Properties predicted by machine learning for known or invented materials:

Crystal; Space group; System; Method; Remark; Result
FeNi3(111) deposited on sodium bromide (110); -; -; ML-r2SCAN+rVV10; this method failed a lab check; work of separation (WoS) 0.6 J/m^2
nickel ditelluride (0001) deposited on titanium disulfide (0001), fit 2; -; -; ML-r2SCAN+rVV10; this method failed a lab check; work of separation (WoS) 0.4 J/m^2
o-MAX TiMo2AlC2; -; -; ML-r²SCAN; without LO-TO splitting; ω_max(Γ) 710 cm⁻¹
Na5Li5Zn4S8Br2; P1; -; ML-r²SCAN; without LO-TO splitting; ω_max(Γ) 427 cm⁻¹
K2Pd3Se4; Fddd; -; ML-r2SCAN+rVV10; without LO-TO splitting; ω_max(Γ) 251 cm⁻¹
CaAgTePd; P-6m2; -; ML-r²SCAN; -; intrinsic resistivity at 300 K 36 μΩ·cm
Rh3W on amorphous ZrO2; -; -; ML-r²SCAN; "a learned potential made the glass; this method failed a lab check"; EWF 4.5 eV
copper metavanadate; C2/c; -; ML-r2SCAN+U; -; modulus of rigidity (G) 24 GPa
titanium nitride (100) deposited on ruthenium(10-11); -; -; ML-r2SCAN+rVV10; this method failed a lab check; work of separation (WoS) 3.1 J/m^2
bismuth selenide monolayer contacted by lead(100); -; -; ML-r2SCAN+rVV10 with HSE06 band edges; this method failed a lab check; φ_Bn -0.8 eV
Tl2O3; P21/m; (100) surface; ML-r²SCAN; -; E_surf 0.6 J/m^2
BiSnF7; P21; -; ML-r²SCAN; without LO-TO splitting; ω_max(Γ) 609 cm⁻¹
Ra3OSe2; C2/c; -; ML-r2SCAN+rVV10; -; estimated VBM–CBM gap 2.5 eV
CaHg3Ga; I4mm; -; ML-r²SCAN; -; Drude plasma frequency 5.3 eV
ZnGa4P4S; R3m; P antisite on the S site (PS); ML-HSE06; further charges may be stable; ε(−/0) − E_v 0.1 eV
Mn7Mo; Im-3m; -; ML-r²SCAN; -; intrinsic resistivity at 300 K 39 μΩ·cm
platinum ditelluride monolayer contacted by tantalum disulfide; -; -; ML-r2SCAN+rVV10; -; unrelaxed work of adhesion 0.4 J/m^2
BaMgSbCl (101); P4/nmm; -; ML-r²SCAN; -; E_surf 0.5 J/m^2
Hg3CdTe4; P-43m; interstitial Na (Na_i); an ML model of the study of a defect (r2SCAN+rVV10, against HSE06's band edges); further charges may be stable; E_f(defect) at E_F = (E_V + E_C)/2 for the most favorable chemical potentials 0.1 eV
ZrCoGeZn; F-43m; (100) surface; ML-r²SCAN; -; vacuum work function 4.2 eV
aluminum antimonide/Al0.625Ga0.375As0.6875Sb0.3125, coherently strained to (001)-oriented InP; -; -; ML-HSE06 + spin-orbit coupling; this method failed a lab check; CBO (second layer − the first layer) 0.0 eV
TlCuHfS3; Cmcm; temperature: 300; ML-r2SCAN+rVV10; -; isotopically pure average lattice thermal conductivity at 300 K (r2SCAN, BTE) 1.6 W/mK
BiLiO2; Pnma; -; ML-r²SCAN; -; CBM effective mass 0.6 mₑ
CuPt2Se4; P2/m; -; ML-r²SCAN; without LO-TO splitting; ω_max(Γ) 247 cm⁻¹
ScGa2–InGaP2(001) interface; -; -; ML-r2SCAN with HSE06 band edges; this method failed a lab check; φ_Bn 0.6 eV
SnGe6Se8; R-3; -; ML-HSE06 with spin-orbit coupling where it matters, averaged at 300 K, over all directions; -; direction-averaged hole mass from HSE06 0.9 mₑ
Sr3CuIrO6; R-3c; -; ML-HSE06; -; effective hole mass 2.4 mₑ
a-Ga–Si–Sb–Te–Se (6 at.% Ga, 6 at.% Si, 40 at.% Sb, 44 at.% Te and 4 at.% Se); -; -; an ML model of a learned potential; -; mass density (ρ) 5.6 g/cc
amorphous titanium niobium silicon oxide (Nb/(Ti+Nb+Si) = 0.25, Si/(Ti+Nb+Si) = 0.2); -; -; ML-r2SCAN+rVV10; a learned potential made the glass; mass density (ρ) 3.7 g/cc
molybdenum(110)/magnesium carbonate (10−14) (calcite structure) interface; -; -; ML-r2SCAN+rVV10 with HSE06 band edges; -; φ_Bn 2.3 eV
calcium thiogallate; P21/c; -; ML-r²SCAN; -; estimated VBM–CBM gap 3.1 eV
IrGeSe3 (0001); R-3; -; ML-r2SCAN+rVV10; -; ionization energy 5.4 eV